| Formula | Space group | System | Theory | Remark | Donor level (0/+) above Ev [eV] |
|---|---|---|---|---|---|
| cubic TaCoSr₂O₆ | Fm-3m | substitutional F on the O site (FO) | ML-r2SCAN with HSE06 band edges | further charges may be stable | 2.80 |
| La3AlO6 | Cmc21 | interstitial O | ML-r2SCAN with HSE06 band edges | further charges may be stable | 0.88 |
| tetragonal ordered Mg₀.₅Cd₀.₂₅Zn₀.₂₅Se | I-42m | substitutional Ni on the Mg site (NiMg) | ML-r2SCAN+rVV10 with HSE06 band edges | further charges may be stable | 0.46 |
| rhombohedral CuSrLi₃S₃ | R3m | vacant Li site (VLi) | ML-r2SCAN with HSE06 band edges | further charges may be stable | 0.18 |
| tetragonal InCd₂AgSe₄ | I-42m | interstitial H (Hᵢ) | ML-r2SCAN+rVV10 with HSE06 band edges | further charges may be stable | 1.18 |
| MgHf2O5 | Cmcm | Sc on Mg's site | ML-r2SCAN with HSE06 band edges | further charges may be stable | 5.62 |
| orthorhombic Al₆Sr₅O₁₄ | Cmc2₁ | substitutional Te on the O site (TeO) | ML-r2SCAN with HSE06 band edges | further charges may be stable | 1.65 |
| orthorhombic VYO₄ | Cmcm | interstitial H (Hᵢ) | ML-DD-RSH-CAM | further charges may be stable | 3.52 |
| tetragonal ordered ZnTe₀.₈Se₀.₂ | I-4 | vacant Se site (VSe) | ML-DD-RSH-CAM | further charges may be stable | 1.19 |
| NaZnP | P4/nmm | Cr on Na's site | ML-r2SCAN with HSE06 band edges | further charges may be stable | 0.69 |
| tetragonal VInO₄ | I4₁/a | interstitial Li (Liᵢ) | ML-hybrid DFT (HSE06) | further charges may be stable | 2.83 |
| rhombohedral In₄HgAs₄Se | R3m | In-on-Hg antisite defect (InHg) | ML-hybrid DFT (HSE06) | further charges may be stable | 0.30 |
| triclinic Hf₃Y₄O₁₂ | P-1 | substitutional Ta on the Hf site (TaHf) | ML-DD-RSH-CAM | further charges may be stable | 5.67 |
| trigonal BaSb₂O₆ | P-31m | substitutional Na on the Ba site (NaBa) | ML-DD-RSH-CAM | further charges may be stable | 1.72 |
| monoclinic PdC₂O₅ | C2/c | Pd interstitial (Pdᵢ) | ML-hybrid DFT (HSE06) | further charges may be stable | 1.53 |
| orthorhombic BaNaAs | I2₁2₁2₁ | substitutional Ca on the Na site (CaNa) | ML-hybrid DFT (HSE06) | further charges may be stable | 1.42 |
| monoclinic ordered Ti₀.₅Zr₀.₅O₂ | P2₁ | Ti interstitial (Tiᵢ) | ML-DD-RSH-CAM | further charges may be stable | 4.53 |
| rhombohedral Sc₂CuPS₂ | R3m | substitutional Zr on the Sc site (ZrSc) | ML-r2SCAN+rVV10 with HSE06 band edges | further charges may be stable | 0.93 |
| columbite-type V₂ZnO₆ | - | substitutional Mo on the vanadium site (Mo_V) | ML-DD-RSH-CAM | further charges may be stable | 2.48 |
| orthorhombic Sr₂PN₃ | Cmc2₁ | P-on-Sr antisite defect (PSr) | ML-DD-RSH-CAM | further charges may be stable | 2.49 |
| cubic ordered In₀.₈₇₅Al₀.₁₂₅P | F-43m | P-on-In antisite defect (PIn) | ML-r2SCAN with HSE06 band edges | further charges may be stable | 1.19 |
| CdAs2 | I4122 | Se on As's site | ML-r2SCAN+rVV10 with HSE06 band edges | further charges may be stable | 0.92 |
| Bi3Al5O12 | Ia-3d | Cl on O's site | ML-hybrid DFT (HSE06) | further charges may be stable | 3.65 |
| Al3SbTe3 | Amm2 | Te on Al's site | ML-r2SCAN+rVV10 with HSE06 band edges | further charges may be stable | 0.31 |
| tetragonal CuBSe₂ | I-42d | substitutional Br on the Se site (BrSe) | ML-r2SCAN with HSE06 band edges | further charges may be stable | 1.25 |
| Ba6GeO8 | Fm-3m | Ho on Ba's site | ML-DD-RSH-CAM | further charges may be stable; 4f levels left out | 3.98 |
| tetragonal Ga₂ZnGeN₄ | I-42m | substitutional Si on the Ga site (SiGa) | ML-r2SCAN with HSE06 band edges | further charges may be stable | 3.01 |
| trigonal SnSrTeO₆ | P312 | substitutional F on the O site (FO) | ML-r2SCAN with HSE06 band edges | further charges may be stable | 3.56 |
| BiTaO4 | Pbcn | interstitial H | ML-hybrid DFT (HSE06) | further charges may be stable | 3.62 |
| monoclinic InN₃O₉ | Cc | vacant O site (VO) | ML-r2SCAN with HSE06 band edges | further charges may be stable | 1.02 |
| orthorhombic CsBF₄ | Pnma | substitutional S on the F site (SF) | ML-r2SCAN with HSE06 band edges | further charges may be stable | 3.74 |
| monoclinic MoMgO₄ | P2/c | substitutional La on the O site (LaO) | ML-hybrid DFT (HSE06) | further charges may be stable | 3.15 |